Estimates, from a fitted model

# ML-estimated Debye temperature Θ_D [K]; ML-estimated polycrystalline bulk modulus [GPa]; ML-estimated thermal conductivity [W/(m K)]; ML-estimated T_m [K]
La7Ni0.3Ir2.7 = 157 45.7 0.69 1200
CoPRh2 = 360 219 20.8 1500
NiPb4 = 133 47.8 16.3 630
CeCd2Cl4 = 184 28.3 0.69 830
Ba0.42Ni4Sb5.9Sn6.1 = 270 86 21.5 1000
Rh7Si3 = 375 232 11.5 1800
NdZnCo3.6Si0.4 = 321 121 9.9 1400
K2Rb2TeO5 = 272 41.8 1.10 1200